{"formula": "calcium zirconium tin oxide Ca2ZrSnO6", "sg": "P1, triclinic", "xc": "ML-r2SCAN", "r2SCAN gap without the coupling [eV]": 4.62}
{"formula": "Ca2AuIr3 intermetallic", "sg": "Pmm2, orthorhombic", "xc": "ML-r2SCAN", "Debye temperature [K]": 244}